# Output of a DFT surrogate for real and hypothetical materials (not simulated directly)

formula & theory & remark & electron barrier height [eV] \\
\hline
film of tin triphosphide on germanium(001) & ML-r2SCAN with HSE06 band edges & this method failed a lab check & 0.37 \\
film of Mg₂Au on gallium arsenide (001) & ML-r2SCAN with HSE06 band edges & this method failed a lab check & 0.56 \\
PdZn on GaN(000-1) & ML-r2SCAN with HSE06 band edges & this method failed a lab check & 1.93 \\
film of TaRh₃ on diamond(111) & ML-r2SCAN with HSE06 band edges & this method failed a lab check & 4.26 \\
film of hafnium carbide on silicon(001) & ML-r2SCAN with HSE06 band edges & this method failed a lab check & 0.33 \\
film of Gd₃Si₅ on 4H-SiC(0001̄) & ML-r2SCAN with HSE06 band edges & this method failed a lab check; 4f levels left out & 2.33 \\
film of AuSn on β-Ga₂O₃(001) & ML-r2SCAN with HSE06 band edges & this method failed a lab check & 0.93 \\
film of Pd₂Ge on AlGaN₂(0001) & ML-r2SCAN with HSE06 band edges & this method failed a lab check & 1.92 \\